Output of a DFT surrogate for possibly hypothetical materials (not simulated directly)

rubidium bismuth sulfide RbBiS2 in No. 15
functional: ML-HSE06
ΔHf: -0.76 eV per atom

Li4Cu7AuO12 in P-1
functional: ML-r2SCAN
ΔHf: -0.97 eV per atom

Y3Si6Ir4Pd2Se3 in Cmcm
functional: ML-r2SCAN
ΔHf: -1.08 eV per atom

RbRu2Si4F2 in P42/mnm
functional: ML-r2SCAN
ΔHf: -1.18 eV per atom

lanthanum thorium palladium silicide LaThPdSi in No. 216
functional: ML-r2SCAN
ΔHf: -0.70 eV per atom

SiTeO4 in No. 11
functional: ML-r2SCAN+U
ΔHf: -2.09 eV per atom

strontium magnesium nickel oxide Sr3Mg4Ni2O9 in No. 62
functional: ML-r2SCAN
ΔHf: -2.52 eV per atom

Mg23GeSe18S6 in No. 8
functional: ML-r2SCAN+rVV10
ΔHf: -1.43 eV per atom

copper aluminum bromide CuAl2Br8 in No. 14
functional: ML-r2SCAN+rVV10
ΔHf: -0.98 eV per atom

Pm8Cr7O28(SbO4) in No. 23
functional: ML-HSEsol
ΔHf: -2.70 eV per atom

palladium rhodium telluride Pd5RhTe12 in No. 12
functional: ML-r2SCAN+rVV10
ΔHf: -0.35 eV per atom

intermetallic La2MnIr2 in No. 71
functional: ML-r2SCAN
ΔHf: -0.66 eV per atom

intermetallic La3Mg3Cu2Zn in No. 189
functional: ML-r2SCAN
ΔHf: -0.19 eV per atom

La2Cu4InGe3 in P-4m2
functional: ML-r2SCAN
ΔHf: -0.53 eV per atom

cobalt hafnium nitride CoHf3N2 in No. 194
functional: ML-r2SCAN
ΔHf: -1.30 eV per atom

La2MnRh3Ge4 in P-4m2
functional: ML-r2SCAN
ΔHf: -0.85 eV per atom

Cu3Se2SO12 in P4/nbm
functional: ML-r2SCAN+U
ΔHf: -0.88 eV per atom

La2C4O11 in No. 15
functional: ML-r2SCANh
ΔHf: -2.27 eV per atom

BaLaCdBi2O3 in No. 127
functional: ML-r2SCAN
ΔHf: -2.04 eV per atom

LiHfCoSn in P-1
functional: ML-r2SCAN
ΔHf: -0.32 eV per atom

Fe12Ge3Bi in Pm-3m
functional: ML-r2SCAN
ΔHf: 0.07 eV per atom

Rb6Ba2LaPaS21 in No. 15
functional: ML-r2SCAN+rVV10
ΔHf: -1.31 eV per atom

scandium thallium antimonide Sc5Tl2Sb in No. 6
functional: ML-r2SCAN
ΔHf: -0.57 eV per atom

PbAc2I2 in R-3m
functional: ML-r2SCAN+rVV10
ΔHf: -1.37 eV per atom

intermetallic HfZrTiNb in No. 99
functional: ML-r2SCAN
ΔHf: 0.08 eV per atom

rubidium scandium fluoride RbSc2F7 in No. 65
functional: ML-r2SCAN
ΔHf: -3.92 eV per atom

intermetallic Co4Ni4Pd in No. 139
functional: ML-r2SCAN
ΔHf: 0.03 eV per atom

BYO2(O2) in No. 11
functional: ML-HSE06
ΔHf: -2.62 eV per atom

intermetallic TiCd7Fe16W7 in No. 225
functional: ML-r2SCAN
ΔHf: 0.26 eV per atom

CuTh2N3 in Immm
functional: ML-r2SCAN
ΔHf: -1.40 eV per atom

Mn3Zn3Ru5Pt2W7 in No. 1
functional: ML-r2SCAN
ΔHf: -0.11 eV per atom

Al6O3(PO4)4 in No. 5
functional: ML-r2SCAN
ΔHf: -2.93 eV per atom